Pt3Re/a-HfO2 gate stack by ML-r²SCAN (remark: a learned potential made the glass; this method failed a lab check) → effective work function 4.85 eV
CAl/a-Al2O3 gate stack by ML-r²SCAN (remark: a learned potential made the glass; this method failed a lab check) → effective work function 3.62 eV
crystalline HfMoC2/a-HfO2 gate stack by ML-r²SCAN (remark: a learned potential made the glass; this method failed a lab check) → effective work function 4.15 eV
GaTi/a-ZrO2 gate stack, interfacial oxygen 2 nm⁻² by ML-r²SCAN (remark: a learned potential made the glass; this method failed a lab check) → effective work function 3.91 eV